Estimated by a model fitted to DFT

surrogate r2SCAN+rVV10 gives a film of FeAl3Si2(100) on Mo3B2(100) a work of separation of 4.2 J/m².

surrogate r2SCAN+rVV10 predicts that Fm-3m TiC(100) on P4/mbm Mo3B2(100) has a work of separation of 4.3 J/m².

surrogate r2SCAN+rVV10 predicts that a film of Mg(0001) on PdTe(10-10) has a work of separation of 1.3 J/m².

surrogate r2SCAN+rVV10 predicts that Pm-3m ScAl3(110) on Cmcm TaB(010) has a work of separation of 3.9 J/m².

surrogate r2SCAN+rVV10 predicts that a film of Pb(111) on SnO2(110) (remark: this method failed a lab check: a work of adhesion's change between two substrates) has a work of separation of 1 J/m².

surrogate r2SCAN+rVV10 predicts that a film of Ta(110) on TiC(110) (remark: this method has passed no lab check, and failed one on pairs that react) has a work of separation of 5.3 J/m².

surrogate r2SCAN+rVV10 gives a film of monoclinic MoO2(010) on TaO2(101) a work of separation of 2 J/m².

surrogate r2SCAN+rVV10 gives a film of NbO(110) on Si2CN4(100) (remark: this method failed a lab check: work of separation) a work of separation of 1.7 J/m².

surrogate r2SCAN+rVV10 predicts that a film of FeB(110) on CoAl(100) has a work of separation of 4.8 J/m².

surrogate r2SCAN+rVV10 predicts that P6/mmm SrPd5(10-10) on P4/nmm BaHBr(001) (remark: this method failed a lab check: work of separation) has a work of separation of 0.7 J/m².

surrogate r2SCAN+rVV10 gives Pm-3m TmAu(100) on P63/mmc Os(0001) a work of separation of 4 J/m².

surrogate r2SCAN+rVV10 gives a film of Ca(111) on ZnTiO3(10−14) (remark: this method failed a lab check: a work of adhesion's change between two substrates) a work of separation of 1.9 J/m².

surrogate r2SCAN+rVV10 predicts that a film of LuPd(100) on ThRh3(100) has a work of separation of 4.9 J/m².

surrogate r2SCAN+rVV10 gives a film of CaAg(111) on V2C(110) a work of separation of 2.2 J/m².

surrogate r2SCAN+rVV10 predicts that a film of PdCoO2(01-12) on hexagonal MoTe2(0001) (remark: this method failed a lab check: work of separation) has a work of separation of 0.7 J/m².

surrogate r2SCAN+rVV10 gives I-42d CuAlSe2(110) on I-42d CuInS2(110) a work of separation of 1.3 J/m².